# Properties predicted by machine learning for possibly hypothetical materials

formula	symmetry	functional	maximum longitudinal piezoelectric coefficient d_33* [pC/N]
Cs3BaZrSbTe3	Cmc21	ML-r²SCAN	10.9
NaB₃O₅	Pna2₁	ML-r²SCAN	4.6